Estimates, from a fitted model

# ML-estimated lattice constant a [Å]
GdSiPd2 (Fm-3m) is 6.85
SbCoO4 (I4_1/a, No. 88) is 5.039
Pr3FeBi5 (P6_3/mcm, No. 193) is 9.61
Ce6Y7Ge23 (P-3m1) is 4.589
SnHg3N (Pm-3m) is 5.137
Ca3Co0.73Ir1.27O6 (R-3c, No. 167) is 9.70
TbPt2P2 (I4/mmm) is 4.037
Re0.63W0.37O3 (P4/nmm, No. 129) is 5.013
CePd4Sb12 (Im-3, No. 204) is 9.40
Sr3PbMnO6 (R-3c) is 9.87
Cs2HfGe3O9 (P63/m) is 7.39
Co3Mo3C0.63N0.37 (Fd-3m, No. 227) is 11.58
NaZr2O3 (R-3m, No. 166) is 3.826
Tm2Ni1.78In0.2Sn0.8 (P4/mbm, No. 127) is 7.80
K0.8Rb0.2MnP (P4/nmm, No. 129) is 4.287